* K6MnFe2Cl4F8 (P-1): ML-r2SCAN+U hole mass 43 m_e
* monoclinic TaU2K3N6 (#12): ML-r2SCAN hole mass 24.4 m_e
* tetragonal CdCaF4 (#141): ML-r2SCAN hole mass 4.3 m_e
* orthorhombic InAlDy2Ba4Te10 (#36): ML-r2SCAN+rVV10 hole mass 0.78 m_e